Formula, Symmetry, System, Theory, Result
La3Y2Ga3O12, Ia-3d, -, ML-r2SCAN meta-GGA, enthalpy of formation -3.20 eV atom⁻¹
(111)-oriented AgMgVO4 surface, No. 63, from the bulk band edges, ML-r2SCAN meta-GGA, IP 6.43 eV
La5Hf2Te4Rh2, No. 99, -, ML-HSE06 with spin-orbit coupling, estimated bandgap 0.00 eV
HfS (hafnium monosulfide), No. 194, (0001) slab, ML-r2SCAN meta-GGA, work function Φ 4.93 eV